Estimates for ideal, clean interfaces

Pm-3m ThTe(110) on F-43m AlAs(110)
functional: surrogate r²SCAN+rVV10
remark: this method failed a lab check: work of separation
work of separation: 1.41 J/m²

CoSn₂ (100) [I4/mcm]/ScPt (111) [Pm-3m] stack
functional: surrogate r²SCAN+rVV10
work of separation: 2.6 J/m²